Surrogate-model predictions

alpha-Al2O3, substitutional zirconium on the aluminum site neighboring a copper interstitial defect; estimated hybrid DFT (HSE06); E_bind for Zr_Al^{•} + Cu_i^{••} -> (Zr_Al-Cu_i)^{•••} (energy released on pairing) -0.69 eV
alpha-SnO (P4/nmm, #129), substitutional hafnium on the tin site neighboring a lithium interstitial defect; ML-hybrid DFT (HSE06); E_bind for Hf_Sn^{×} + Li_i^{•} -> (Hf_Sn-Li_i)^{•} (energy released on pairing) 0.06 eV